Estimates for ideal, clean interfaces

1. Pm-3m NbIr3(100) on Pnma CaZrO3(100): ML-predicted r2SCAN+rVV10 (remark: this method failed a lab check: work of separation) work of separation per unit area 2.36 J m-2
2. cubic MgAu(111)/rhombohedral PtTe(0001) stack: ML-predicted r2SCAN+rVV10 work of separation per unit area 1.06 J m-2
3. cubic Ti3AlC(111)/cubic ThRh3(111) stack: ML-predicted r2SCAN+rVV10 work of separation per unit area 4.85 J m-2
4. Ca(111) on a Mo2N(001) (anti-anatase type) substrate: ML-predicted r2SCAN+rVV10 (remark: this method has passed no lab check, and failed one on pairs that react) interface separation energy 1.83 J m-2
5. AgMg(110) on a LaAlO3(11−20) (rhombohedral perovskite type) substrate: ML-predicted r2SCAN+rVV10 (remark: this method failed a lab check: a work of adhesion's change between two substrates) interface separation energy 1.3 J m-2
6. tetragonal Hf2Si(001)/rhombohedral TlBiTe2(10-14) stack: ML-predicted r2SCAN+rVV10 (remark: this method failed a lab check: work of separation) work of separation per unit area 2.52 J m-2
7. TaN(11-20) [P-6m2]/cubic Nb3Sn(110) stack: ML-predicted r2SCAN+rVV10 work of separation per unit area 4.29 J m-2
8. rhombohedral Tl2O(0001)/trigonal Ba5Nb4O15(0001) stack: ML-predicted r2SCAN+rVV10 work of separation per unit area 0.46 J m-2
9. Fddd TiSi2(111) on I4/mmm BaO2(001): ML-predicted r2SCAN+rVV10 (remark: this method failed a lab check: work of separation) work of separation per unit area 3.19 J m-2
10. orthorhombic Fe3Al2Si4(010)/monoclinic Hf2Te(100) stack: ML-predicted r2SCAN+rVV10 work of separation per unit area 2.48 J m-2
11. Au(111) on a WSi2(101) (molybdenum disilicide type) substrate: ML-predicted r2SCAN+rVV10 (remark: this method has passed no lab check, and failed one on pairs that react) interface separation energy 2.42 J m-2
12. cubic Cu(111)/trigonal TiSe2(0001) stack: ML-predicted r2SCAN+rVV10 work of separation per unit area 1.31 J m-2
13. orthorhombic TaB(001)/tetragonal CuInS2(110) stack: ML-predicted r2SCAN+rVV10 (remark: this method failed a lab check: work of separation) work of separation per unit area 2.19 J m-2
14. tetragonal Nb5Ge3(110)/rhombohedral PtCoO2(0001) stack: ML-predicted r2SCAN+rVV10 work of separation per unit area 6.45 J m-2
15. cubic MgCu2(111)/cubic YH2(111) stack: ML-predicted r2SCAN+rVV10 work of separation per unit area 1.98 J m-2
16. trigonal BaMg2Sb2(0001)/orthorhombic MgNb2O6(100) stack: ML-predicted r2SCAN+rVV10 work of separation per unit area 1.55 J m-2
17. trigonal Sc2C(01-11)/cubic Pt(100) stack: ML-predicted r2SCAN+rVV10 work of separation per unit area 4.64 J m-2
18. Pm-3m Sc3InN(100) on P63/mmc PtSn(10-11): ML-predicted r2SCAN+rVV10 work of separation per unit area 3.35 J m-2
19. hexagonal C(0001)/monoclinic Hf2Te(001) stack: ML-predicted r2SCAN+rVV10 work of separation per unit area 0.43 J m-2
20. hexagonal Pd2Si(11-21)/hexagonal BaNiO3(10-10) stack: ML-predicted r2SCAN+rVV10 (remark: this method failed a lab check: work of separation) work of separation per unit area 1.2 J m-2
21. Fe(110) on a ZrSiO4(101) (zircon type) substrate: ML-predicted r2SCAN+rVV10 (remark: this method failed a lab check: a work of adhesion's change between two substrates) interface separation energy 1.68 J m-2
22. Mg(0001) on YVO4(100) (zircon structure): ML-predicted r2SCAN+rVV10 (remark: this method failed a lab check: a work of adhesion's change between two substrates) interface separation energy 0.75 J m-2
23. hexagonal Ta4AlC3(0001)/trigonal Er2O2Se(0001) stack: ML-predicted r2SCAN+rVV10 (remark: this method failed a lab check: work of separation) work of separation per unit area 2.07 J m-2
24. Pm-3m LuMg(100) on Cmcm HfSi2(021): ML-predicted r2SCAN+rVV10 work of separation per unit area 3.09 J m-2